Learned estimates of DFT results for possibly hypothetical materials (not first-principles results).

Compound  Space group  Method  Bulk modulus [GPa]
Ca₈Pt₂Cu  Cm, #8  ML-r2SCAN meta-GGA  28.7